Within ML-HSE, hexagonal Ag8Cr3Te12I2 (P63/m, hexagonal) is found to have a predicted least direct gap with spin-orbit coupling of 0.73 eV.
Within ML-HSE, monoclinic SrPbO2 (P21/m, monoclinic) is found to have a predicted least direct gap with spin-orbit coupling of 3.05 eV.
Within ML-HSE, monoclinic NdSnO2N (C2/c, monoclinic) (remark: 4f levels left out) is found to have a predicted least direct gap with spin-orbit coupling of 3.27 eV.
Within ML-GW (G0W0@r2SCAN), tetragonal GeBO3 (P4mm, tetragonal) is found to have a predicted least direct gap with spin-orbit coupling of 6.53 eV.
Within ML-HSE, orthorhombic In3GePb5I15 (Cmmm, orthorhombic) is found to have a predicted least direct gap with spin-orbit coupling of 1.50 eV.
Within ML-r²SCAN, FePdAs2Se2 (P21) is found to have a predicted least direct gap with spin-orbit coupling of 0.63 eV.
triclinic TiV3BPbO12 (P-1, triclinic) was studied in ML-HSE, where its predicted least direct gap with spin-orbit coupling equals 3.61 eV.
triclinic Rb7Na2AgC4O13 (P-1, triclinic) was studied in ML-HSE, where its predicted least direct gap with spin-orbit coupling equals 4.01 eV.
rhombohedral Sr2ZrTiS6 (R-3m, rhombohedral) was studied in ML-HSE, where its predicted least direct gap with spin-orbit coupling equals 0.67 eV.
Within ML-HSE, trigonal Ra3As2S8 (P-3m1, trigonal) is found to have a predicted least direct gap with spin-orbit coupling of 2.29 eV.
pyrochlore Pr2Sn2O7 was studied in ML-HSE (remark: 4f levels left out), where its predicted least direct gap with spin-orbit coupling equals 4.48 eV.
hexagonal KBrO3 (P63, hexagonal) was studied in ML-HSE, where its predicted least direct gap with spin-orbit coupling equals 5.83 eV.